Machine-learning estimates, not calculations

theta-Al2O3 [C2/m], Sc on Al's site next to a vacancy of O by ML-predicted HSE (remark: shallow levels aren't counted) => transition level ε(0/2+) measured from the VBM 3.24 eV
Sc2O3 [Ia-3], Ta interstitial migration, bixbyite, q=0 by ML-predicted HSE => migration barrier 1.94 eV
C [Fd-3m], nearest-neighbor Li_C–C_i pair by ML-estimated HSE => complex binding energy for Li_C′′′ + C_i^{×} -> (Li_C-C_i)′′′ (> 0 is attractive) 2.53 eV
cubic InP [F-43m], nearest-neighbor As_In–N_P pair by ML-estimated HSE (remark: shallow levels aren't counted) => transition level ε(+/2+) measured from the VBM 0.27 eV
wurtzite GaN, nearest-neighbor Se_N–V_Ga pair by ML-HSE (remark: shallow levels aren't counted) => transition level ε(-/0) measured from the VBM 1.65 eV
CuAu-type InGaAs2, nearest-neighbor Cl_As–Hf_Ga pair, compositionally ordered alloy by ML-estimated HSE => complex binding energy for neutral pair from neutral constituents (> 0 is attractive) 0.44 eV
beta-Ga2O3, nearest-neighbor Y_Ga–V_Ga pair by ML-estimated HSE (remark: shallow levels aren't counted) => transition level ε(3-/2-) measured from the VBM 2.13 eV
wurtzite AlN, nearest-neighbor Ca_Al–Fe_Al pair by surrogate HSE => complex binding energy for Fermi level at the conduction band minimum (> 0 is attractive) -0.43 eV
c-BN, nearest-neighbor Re_B–Fe_i pair by estimated HSE => complex binding energy for Fermi level at the valence band maximum (> 0 is attractive) -2.21 eV
HfO2 [Pca2_1], nearest-neighbor Be_Hf–W_Hf pair by ML-estimated HSE (remark: shallow levels aren't counted) => transition level ε(6-/5-) measured from the VBM 5.64 eV
2H-WSe2, nearest-neighbor Ga_Se–O_Se pair by ML-predicted HSE => complex binding energy for Ga_Se^{×} + O_Se^{×} -> (Ga_Se-O_Se)^{×} (> 0 is attractive) 0.29 eV
4H-SiC, nearest-neighbor Bi_C–Sc_Si pair by estimated HSE (remark: shallow levels aren't counted) => transition level ε(0/+) measured down from the CBM 2.25 eV
low quartz (SiO2), nearest-neighbor C_O–V_Si pair by estimated HSE (remark: shallow levels aren't counted) => transition level ε(2-/-) measured from the VBM 5.42 eV
NiSi2 [Fm-3m], H interstitial migration, fluorite-type by ML-r²SCAN => migration barrier 0.45 eV
HfZrO4 [Pc], nearest-neighbor P_Zr–O_i pair, compositionally ordered alloy by ML-estimated HSE => complex binding energy for P_Zr′ + O_i′′ -> (P_Zr-O_i)′′′ (> 0 is attractive) 0.66 eV
zinc-blende GaAs, nearest-neighbor Mo_Ga–H_i pair by ML-estimated HSE => complex binding energy for Mo_Ga^{•} + H_i^{•} -> (Mo_Ga-H_i)^{••} (> 0 is attractive) 0.1 eV
hexagonal La2O3, nearest-neighbor C_O–K_La pair by estimated HSE (remark: shallow levels aren't counted) => transition level ε(4-/3-) measured from the VBM 4.28 eV
In2O3 [Ia-3], Fe interstitial migration, bixbyite, q=0 by estimated HSE => migration barrier 0.67 eV
monoclinic ZrO2 [P2_1/c], nearest-neighbor C_O–Co_i pair by ML-HSE => complex binding energy for C_O^{•} + Co_i^{•} -> (C_O-Co_i)^{••} (> 0 is attractive) 1.11 eV
B1 MgO, nearest-neighbor F_O–Ge_Mg pair by ML-predicted HSE => complex binding energy for F_O^{•} + Ge_Mg^{••} -> (F_O-Ge_Mg)^{•••} (> 0 is attractive) -0.97 eV
rutile GeO2, nearest-neighbor Se_O–Zn_Ge pair by ML-HSE => complex binding energy for Se_O^{•} + Zn_Ge′ -> (Se_O-Zn_Ge)^{×} (> 0 is attractive) 2.1 eV
rhombohedral perovskite LaAlO3, nearest-neighbor Sr_Al–Cl_i pair by estimated HSE => complex binding energy for Sr_Al′ + Cl_i^{•} -> (Sr_Al-Cl_i)^{×} (> 0 is attractive) 0.75 eV
Y2O3 [Ia-3], Mn interstitial migration, bixbyite, q=+1 by surrogate r²SCAN => migration barrier 0.77 eV
BAs [F-43m], Hf–vacancy pair moving on the B sublattice, zinc-blende, q=0 by ML-HSE => migration barrier 4.14 eV